Machine-learning estimates, not calculations

{"compound": "HfMo2 (110) [Fd-3m] on top of ScB12 (110) [Fm-3m]", "method": "ML-r2SCAN+rVV10", "interfacial work of separation [J/m2]": 6.41}
{"compound": "Cmcm YSi(010) on P-3m1 BaMg2P2(0001)", "method": "ML-r2SCAN+rVV10", "remark": "this method failed a lab check: work of separation", "interfacial work of separation [J/m2]": 1.46}
{"compound": "P-6m2 NbN(10-11) on Fm-3m NiSi2(111)", "method": "ML-r2SCAN+rVV10", "interfacial work of separation [J/m2]": 3.05}
{"compound": "Fm-3m Li2O(111) on R-3 ScCl3(0001)", "method": "ML-r2SCAN+rVV10", "interfacial work of separation [J/m2]": 0.26}
{"compound": "YNi2 (100) [Fd-3m] on top of Y4C5 (110) [Pbam]", "method": "ML-r2SCAN+rVV10", "interfacial work of separation [J/m2]": 2.55}
{"compound": "ZnGa2Se4 (100) [I-4] on top of KAlF4 (001) [P4/mbm]", "method": "ML-r2SCAN+rVV10", "interfacial work of separation [J/m2]": 0.09}
{"compound": "CrO2 (100) [P4_2/mnm] on top of Ni3P (100) [I-4]", "method": "ML-r2SCAN+rVV10", "interfacial work of separation [J/m2]": 2.24}
{"compound": "Ni3P (110) [I-4] on top of Ni5Ge3 (100) [C2]", "method": "ML-r2SCAN+rVV10", "interfacial work of separation [J/m2]": 3.07}
{"compound": "Ra (100) [Im-3m] on top of Nb3Pt (111) [Pm-3n]", "method": "ML-r2SCAN+rVV10", "interfacial work of separation [J/m2]": 1.81}
{"compound": "HfO2 (001) [P4_2/nmc] on top of Cs2PbCl6 (110) [Fm-3m]", "method": "ML-r2SCAN+rVV10", "interfacial work of separation [J/m2]": 0.44}
{"compound": "P4/nmm ZrSiSe(001) on P63/mmc Mg(0001)", "method": "ML-r2SCAN+rVV10", "interfacial work of separation [J/m2]": 0.68}
{"compound": "Rb2PbCl6 (110) [Fm-3m] on top of MgWO4 (110) [P2/c]", "method": "ML-r2SCAN+rVV10", "interfacial work of separation [J/m2]": 0.36}
{"compound": "NaYS2 (10-14) [R-3m] on top of ZrOS (110) [P2_13]", "method": "ML-r2SCAN+rVV10", "interfacial work of separation [J/m2]": 0.9}
{"compound": "NdCd (110) [Pm-3m] on top of Er (0001) [P6_3/mmc]", "method": "ML-r2SCAN+rVV10", "interfacial work of separation [J/m2]": 2.19}
{"compound": "TiN (001) on NbB (111)", "method": "ML-r2SCAN+rVV10", "remark": "this method has passed no lab check, and failed one on pairs that react", "interfacial work of separation [J/m2]": 2.48}
{"compound": "P63/mmc Tm(0001) on P4/mmm NbIr(100)", "method": "ML-r2SCAN+rVV10", "interfacial work of separation [J/m2]": 4.48}